Neural-network predictions for materials that may not exist

crystal & method & remark & result \\
\hline
a-Al–Si–O–N (25.6 at.% Al, 13.2 at.% Si, 53.8 at.% O and 7.3 at.% N) & ML-r2SCAN meta-GGA & a learned potential made the glass & estimated bandgap energy with band tails included 3.67 eV \\
a-Si–Al–Y–O–N (14.6 at.% Si, 14.2 at.% Al, 10.6 at.% Y, 49.1 at.% O and 11.5 at.% N) & ML-r2SCAN meta-GGA & a learned potential made the glass & estimated bandgap energy with band tails included 3.65 eV \\
amorphous Ga18Se82 & ML-HSE06 hybrid DFT & a learned potential made the glass & estimated E$_{g}$ excluding tail states 1.84 eV \\
a-La$_{23.3}$Sr$_{10.6}$Mg$_{4.7}$Si$_{3.8}$O$_{57.7}$ & ML-HSE06 hybrid DFT & a learned potential made the glass & estimated bandgap energy with band tails included 4.65 eV \\
a-Si–Ta–O–N (25.5 at.% Si, 8.1 at.% Ta, 57.2 at.% O and 9.3 at.% N) & ML-HSE06 hybrid DFT & a learned potential made the glass & estimated bandgap energy with band tails included 3.79 eV \\
a-Si–Mg–La–O–N (16.7 at.% Si, 15.4 at.% Mg, 10.7 at.% La, 42.4 at.% O and 14.9 at.% N) & ML-HSE06 hybrid DFT & a learned potential made the glass & estimated bandgap energy with band tails included 4.05 eV \\
a-GeTeSe (atomic ratio Ge:Te:Se = 26:30:44) & ML-HSE06 hybrid DFT & a learned potential made the glass & estimated E$_{g}$ excluding tail states 1.76 eV \\
a-Si–Ta–O–N (18.9 at.% Si, 13.1 at.% Ta, 62.5 at.% O and 5.4 at.% N) & ML-r2SCAN meta-GGA & a learned potential made the glass & estimated bandgap energy with band tails included 3.17 eV \\